formula  space group  functional  predicted VBM–CBM gap [eV]
cesium nickel oxide CsNiO<sub>3</sub>  R-3c  ML-HSE06  2.56